Calculated results with some random noise added

* o-HfO2 (space group Pca2_1, No. 29), H interstitial complexed with Hf-site Mg: approximate HSE (remark: the host may rearrange around Mg_Hf–H_i(+1)) ε(1+/1−) − E_v 0.96 eV
* monoclinic ZrO2 (space group P2_1/c, No. 14), Zr-site Sr complexed with O-site F: approximate HSE (remark: the host may rearrange around F_O–Sr_Zr(+2); the host may rearrange around Sr_Zr(0)) pairing energy (F_O^{•} + Sr_Zr^{×} + h⁺ ⇌ (F_O-Sr_Zr)^{••}, isolated defects minus complex) 1.02 eV
* low quartz (SiO2), native O interstitial complexed with Si-site Zr: approximate HSE ε(2+/1+) − E_v 0.48 eV
* 4H-SiC, native C interstitial complexed with a Si-on-C antisite: approximate HSE (remark: Si_C–C_i(+2) has rearranged away from the named sites) pairing energy (Si_C^{×} + C_i^{••} ⇌ (Si_C-C_i)^{••}, isolated defects minus complex) 3.3 eV
* monoclinic HfZrO4 (space group Pc, No. 7), Hf-site Y complexed with Hf-site W, an ordered alloy: approximate HSE ε(1+/0) − E_v 3.53 eV
* Si, In substitutional complexed with an Al substitutional: approximate HSE pairing energy (Fermi energy at the conduction band edge, isolated defects minus complex) -0.73 eV
* GeO2 (space group P3121), S migration by the interstitial mechanism, α-quartz, charge +2: approximate HSE 3D migration energy barrier E_m 1.49 eV
* GaN, native N interstitial complexed with the H interstitial: approximate HSE pairing energy (H_i^{•} + N_i′ ⇌ (H_i-N_i)^{×}, isolated defects minus complex) 2.48 eV
* alpha-Al2O3 (space group R-3c), C on O's site next to Zr on Al's site: approximate HSE (remark: C_O–Zr_Al(+4) may not be converged; the host may rearrange around C_O–Zr_Al(+4)) ε(4+/3+) − E_v 1.46 eV
* cubic C (space group Fd-3m, No. 227), H interstitial complexed with a S substitutional: approximate HSE pairing energy (S_C^{×} + H_i′ ⇌ (S_C-H_i)′, isolated defects minus complex) 1.44 eV
* beta-Ga2O3 (space group C2/m, No. 12), O-site F complexed with O-site C: approximate HSE pairing energy (neutral pair from neutral constituents, isolated defects minus complex) 1.01 eV
* bixbyite Y2O3, Au hopping between interstitial positions, q = +1: approximate r²SCAN 3D migration energy barrier E_m 0.5 eV
* GaAs, H interstitial complexed with Ga-site Cu: approximate HSE pairing energy (Fermi energy at mid-gap, isolated defects minus complex) 0.75 eV
* Ge, vacancy complexed with a B substitutional: approximate HSE E_c − ε(1−/2−) 0.81 eV
* c-In2O3, H interstitial complexed with O-site F: approximate HSE pairing energy (Fermi energy at the conduction band edge, isolated defects minus complex) -0.74 eV